# Values estimated by a neural network for real and hypothetical materials (not first-principles results)

ML-r2SCAN+rVV10 gives a Mo(110) coating on YPO4(100) (remark: this method failed a lab check) a work of separation of 1.02 J/m².
ML-r2SCAN with HSE06 band edges gives V on Y's site in YVO4 in I41/a (in the growth that favours it most) (remark: further charges may be stable) a formation energy with Fermi level in mid gap of 1.62 eV.
ML-HSE06 with spin–orbit coupling gives In0.9375Ga0.0625As/In0.25Al0.75Sb on In0.625Al0.375As(001) (remark: this method failed a lab check) an electron barrier from the first layer into the second of 1.09 eV.
ML-r2SCAN+rVV10 with HSE06 band edges gives Pm-3m BaSnO3(100) on Fm-3m PbTe(100) a valence offset (film less substrate) of -2.50 eV.
ML-r²SCAN predicts that orthorhombic NaH2PO4·H2O in Pna2_1 has a mean electron mass of 0.53 electron masses.
ML-r²SCAN gives triclinic MgTa3TiCr3FeO16 in P-1 a hole mass of 32.0 m_e.
ML-r²SCAN gives tetragonal Mn3B4 in P-4m2 a resistivity at 300 K of 35.8 μΩ cm.
ML-r²SCAN gives La2CuMg in P4/mmm a shear modulus of 18.9 GPa.